These calculated values have been blurred a little, so none is exact

We ran approximate HSE06 on a pair made of C at a substitutional site and In at a substitutional site in silicon-I and found that its (0/-) CTL below the CBM is 1.44 eV. When Ge on Al's site next to Mg on Al's site in α-Al2O3 (R-3c) is calculated with approximate HSE06, the (0/2-) CTL below the CBM is 2 eV. We ran approximate HSE06 on a pair made of C-site P and C-site S in 4H-silicon carbide and found that its (2+/+) CTL below the CBM is 1.16 eV. We ran approximate HSE06 on a pair made of Ga-site Ge and a Ga vacancy in hexagonal gallium nitride and found that its (0/-) CTL below the CBM is 1.66 eV. We ran approximate HSE06 on Hf-site In in HfO2 (hafnium oxide) (Pca2_1) (remark: the host may rearrange around In_Hf(+1)) and found that its (+/0) CTL below the CBM is 5.58 eV.